Formula & Symmetry & Theory & Result \\
\hline
NaLi2BO3 & P-1 & ML-r2SCAN & high-frequency dielectric constant 2.43 \\
W$_{2}$HfO$_{8}$ & P-3m1 & ML-r2SCAN and r2SCAN+rVV10 & high-frequency dielectric constant 3.50 \\
BaMoB$_{2}$O$_{6}$ & R-3 & ML-HSE06 & high-frequency dielectric constant 3.54 \\
Mn$_{2}$Hf$_{3}$Pb$_{5}$O$_{15}$ & Cmm2 & ML-HSE06 & high-frequency dielectric constant 5.37 \\
BeNaAs$_{3}$P & P6$_{3}$/mmc & ML-r2SCAN & high-frequency dielectric constant 8.7 \\
Mo$_{2}$SnO$_{6}$ & Pm & ML-HSE06 & high-frequency dielectric constant 7.22 \\
Bi$_{4}$HgMgO$_{8}$ & P4$_{2}$/mbc & ML-r2SCAN & high-frequency dielectric constant 5.19 \\
ScYSr$_{4}$F$_{14}$ & P6$_{3}$/mmc & ML-r2SCAN & high-frequency dielectric constant ε$_{∞}$ (r2SCAN) 2.33 \\
MgGe$_{3}$S$_{4}$ & Pm & ML-r2SCAN & high-frequency dielectric constant ε$_{∞}$ (r2SCAN) 10.5 \\
Ra$_{7}$BiBe$_{6}$O$_{18}$ & R-3 & ML-r2SCAN and HSE06 & high-frequency dielectric constant 3.64 \\
K3Nb3Ge2O13 & P-62c & ML-HSE06 & high-frequency dielectric constant 3.89 \\
B2Te3S & P2/c & ML-r2SCAN and r2SCAN+rVV10 & high-frequency dielectric constant 9.4 \\